Estimates, from a fitted model

# ML-estimated enthalpy of formation from the elements [eV per atom]; ML-estimated highest optical phonon frequency [cm⁻¹]; ML-estimated rigidity modulus [GPa]
Pr3Nb4I3O13 is -2.9, 810, 38
Ca3Al4 (Fdd2) is -0.33, 333, 32
Ti0.8Al0.2 is -0.19, 316, 51
Er2Nb is -0.01, 163, 28
CeBe12.48Zn0.52 is -0.16, 885, 100
CoB2 is -0.19, 888, 140
Pr0.2La0.8H2.9 is -0.62, 1536, 42
Zn2Ge is -0.04, 188, 36